# Approximate values from a learned model for real and hypothetical materials (not simulated directly)

| Crystal | Symmetry | Method | Static relative permittivity |
|---|---|---|---|
| ZnCdIn$_2$Te$_2$As$_2$ | #160 | ML-HSEsol | 12.3 |
| Ba2SbH | R-3m | ML-HSEsol | 20.7 |
| SrCaBN2H | Pnma | ML-r2SCAN | 11.7 |
| RbTlAs4PdSe8 | C2 | ML-r2SCAN and r2SCAN+rVV10 | 14.3 |
| Ag3BiO3 | Cm | ML-r2SCAN and r2SCAN+rVV10 | 13.2 |
| C$_{11}$H$_{14}$O$_4$ | #4 | ML-r2SCAN and r2SCAN+rVV10 | 3.65 |
| Ti$_2$Co$_2$MoWO$_{12}$ | #19 | ML-r2SCAN | 29.7 |
| NaCaSiO3(OH) | P21 | ML-r2SCANh | 8.6 |
| LiCr$_3$O$_8$ | #12 | ML-r2SCAN | 9.3 |
| K$_3$RbCe$_2$Ta$_{10}$O$_{30}$ | #12 | ML-r2SCAN+U and HSE06 | 35.2 |
| Sm$_3$ScO$_6$ | #36 | ML-r2SCAN | 15.6 |
| CsUWO$_6$ | #74 | ML-r2SCAN+U, with HSE06's ε∞ | 36.0 |
| BaPd(SeO$_4$)$_2$ | #12 | ML-r2SCAN | 8.2 |
| Ca2La3AlTe6Mo6Se8 | Cmc21 | ML-r2SCAN+rVV10 | 19.5 |
| K$_4$Mg$_3$ZnAs$_4$ | #111 | ML-r2SCAN and r2SCAN+rVV10 | 10.8 |
| Cu$_8$Sb$_7$PSe$_{21}$O$_3$ | #9 | ML-r2SCAN and r2SCAN+rVV10 | 15.6 |
| STAS (Sr$_3$Al$_3$TaSi$_2$O$_{14}$) | - | ML-HSE06 | 10.9 |
| Ca2RhVO6 | I4/m | ML-r2SCAN+U | 61.2 |
| Zn$_2$HfO$_4$ | #95 | ML-r2SCAN | 15.5 |
| Na2PbO3 | Cmc21 | ML-r2SCAN | 7.9 |
| SnRhLi4O6 | C2 | ML-r2SCAN | 17.6 |
| Li$_2$CoW$_2$O$_8$ | #2 | ML-r2SCAN+U and HSE06 | 14.0 |
| Ca$_2$H$_8$C$_{13}$ | #5 | ML-r2SCAN | 7.4 |
| MgGe7N10 | Pc | ML-PBEsol | 9.8 |